Estimates, from a fitted model

# ML-estimated nanoindentation hardness [GPa]; ML-estimated bulk modulus [GPa]
Pt0.96Rh0.04 = 0.76, 290
Pt2AlFe2 = 4.53, 190
AuAsSe = 2.49, 38
K₂Te₅ = 0.83, 16
Al8Co17Cr17Ag8Fe17V33 = 5.9, 170
Ti0.07V0.93C = 31.9, 270
SmAuP2 = 3.89, 100
As₁₂Se = 2.06, 32
Li₂PrGe₂ = 3.93, 58
Te₃Rh₀.₇Au₀.₃ = 2.55, 67
CoAs₃O₈ = 6.6, 100
CuZr₅Si₃ = 9.8, 130
Nd₂Te₂Se = 2.21, 53
Ti0.328Al1.08P0.1Pd0.492 = 7.7, 140
Rb₀.₂K₀.₈Br = 0.088, 15
Al₂Ca₂CF₁₁ = 3.39, 55
GeIr3Te2 = 6.0, 120
Si₀.₇Ge₀.₃O₂ = 10.2, 43
Cu₀.₀₃As₁.₉₄Se₀.₀₄Te₂.₉ = 1.28, 32
Be2P = 9.8, 100
Ga₀.₈₆As₀.₁₄ = 3.12, 55
InLiSiTe₄ = 2.14, 24
Ta₀.₀₃V₀.₉₇C = 30.7, 280
Pd₅Os₃Al₅Zr₃ = 8.3, 190
AgCeEuS₃ = 1.93, 58
HfNbTaNZrC₅ = 28.2, 270
Hf4TaSi5 = 12.2, 160
Rb4ZnAs2 = 1.01, 16
Ir₆ZnRb₂SeS₁₀ = 4.54, 77
PPdRh = 4.28, 190
Cu1.1Pt0.83Ni0.028Pd0.112Bi0.97S2.96 = 1.51, 59
Y₅Si₀.₃Ge₂.₇ = 4.92, 75